A fitted model's guesses for materials that may not exist:

With ML-r2SCAN, we obtain for SiO2/HfO2 (amorphous, oxide dipole layer with Be/Y = 75/25) (remark: a learned potential made the glass; this method failed a lab check; the HfO2 is largely crystalline) a shift in threshold voltage of -0.07 V.
With ML-r2SCAN with HSE06 band edges, we obtain for a F-on-O substitution (FO) in monoclinic Cd3(AsO4)2 (P21/c) (at the chemical potential limit most favorable to the defect) (remark: further charges may be stable) a midgap formation energy of -0.3 eV.
With ML-r2SCAN, we obtain for VRh on Ge(111) an interfacial energy of 0.0 J m⁻².
Calculations on orthorhombic BiAcO3 (Pna21) with ML-r2SCAN yield a high-frequency dielectric constant ε∞ (r2SCAN) of 4.6.